| formula | theory | remark | electron barrier [eV] |
|---|---|---|---|
| monolayer MoSe<sub>2</sub> contacted by PdTe<sub>2</sub> | ML-r2SCAN+rVV10 with HSE06 band edges | this method failed a lab check | 0.9 |
| monolayer SnSe on Sb(01-12) | ML-r2SCAN+rVV10 with HSE06 band edges | this method failed a lab check | 0.9 |
| monolayer WSi<sub>2</sub>N<sub>4</sub> contacted by Sc(10-10) | ML-r2SCAN+rVV10 with HSE06 band edges | this method failed a lab check | 0.1 |
| monolayer PtSe<sub>2</sub> contacted by Cd(10-10) | ML-r2SCAN+rVV10 with HSE06 band edges | this method failed a lab check | 0.7 |
| monolayer WSe<sub>2</sub> contacted by NbN(100) | ML-r2SCAN+rVV10 with HSE06 band edges | this method failed a lab check | 0.3 |
| monolayer h-BN contacted by 1T-TaS<sub>2</sub> | ML-r2SCAN+rVV10 with HSE06 band edges | this method failed a lab check | 3.9 |
| monolayer ZrS<sub>2</sub> contacted by Td-WTe<sub>2</sub> | ML-r2SCAN+rVV10 with HSE06 band edges | this method failed a lab check | 0.3 |
| monolayer ZrS2 on Bi(0001) | ML-r2SCAN+rVV10 with HSE06 band edges | this method failed a lab check | 0.3 |
| monolayer WSSe (S side down) contacted by HfSiS | ML-r2SCAN+rVV10 with HSE06 band edges | this method failed a lab check | 0.8 |
| monolayer ZrS2 on TiTe2 | ML-r2SCAN+rVV10 with HSE06 band edges | this method failed a lab check | 0.3 |
| monolayer MoS<sub>2</sub> contacted by graphite | ML-r2SCAN+rVV10 with HSE06 band edges | this method failed a lab check | 0.4 |
| monolayer SnS2 on Rh(111) | ML-r2SCAN+rVV10 with HSE06 band edges | this method failed a lab check | 0.4 |
| monolayer GaTe contacted by Bi(01-12) | ML-r2SCAN+rVV10 with HSE06 band edges | this method failed a lab check | 0.6 |
| monolayer SnS<sub>2</sub> contacted by Pt(100) | ML-r2SCAN+rVV10 with HSE06 band edges | this method failed a lab check | 0.4 |
| monolayer GeS contacted by Ru(0001) | ML-r2SCAN+rVV10 with HSE06 band edges | this method failed a lab check | 0.9 |
| monolayer BiOBr contacted by Td-WTe<sub>2</sub> | ML-r2SCAN+rVV10 with HSE06 band edges | this method failed a lab check | -0.2 |